ML-r2SCAN+rVV10 gives double-layer Ta2CuS6 (remark: this method failed a lab check) a work of separation of 0.340 J/m². ML-HSE06 predicts that a (110) slab of Tb3Nd2Mn4Fe5O22 (I-4) (from the bulk band edges) (remark: 4f levels left out) has an ionization energy of 5.54 eV. ML-r2SCAN+rVV10 with HSE06 band edges gives ferroelectric orthorhombic ZrO2 (100) on top of BaSrTi2O6 (100) [perovskite (110)] a valence offset (film less substrate) of -0.46 eV. ML-r2SCAN+rVV10 predicts that CrGeS3 (R-3m) (at 300 K) has an isotopically pure lattice thermal conductivity of 15.9 W/(m K). ML-RPBE predicts that a (100) slab of lanthanum arsenide (LaAs) (Fm-3m) has an adsorption energy of CO by RPBE of -0.24 eV. ML-PBE0 predicts that SnZrO3 (Cm) (remark: without LO-TO splitting) has a top optical phonon of 718 cm-1. ML-r²SCAN predicts that AlPt on Al2O3, with 2 O/nm² at the interface (remark: a learned potential made the glass) has a unrelaxed work of separation of 2.60 J/m². ML-r2SCAN+rVV10 gives HfTePPt2 (P63/mmc) an energy of formation of -0.77 eV/atom. ML-r²SCAN predicts that CaAgBiF6 (P-1) (remark: without LO-TO splitting) has a top optical phonon of 431 cm-1. ML-r²SCAN gives LiZnBS3 (Cc) a shear modulus of 27.4 GPa. ML-r2SCAN+rVV10 with HSE06 band edges gives a Mo2C (010)/InGaAs2 (112) [zincblende (110)] stack (remark: this method failed a lab check) an electron barrier of 0.08 eV. ML-r²SCAN predicts that YAg3Sn (Cm) has a plasma frequency of 3.35 eV. ML-r²SCAN gives a (110) slab of BiMg2Si4 (Fd-3m) a surface energy of 0.64 J/m2. ML-r2SCAN+U predicts that SbO(AgO4) (C2/c) has a hole mass of 2.57 m_e. ML-r2SCAN+rVV10 with HSE06 band edges gives CaO2H2 (0001) on top of PdP2O6 (210) a valence offset (film less substrate) of 0.57 eV. ML-r2SCAN+rVV10 gives C8H4FN2OTl (P21/c) an estimated band gap of 2.61 eV.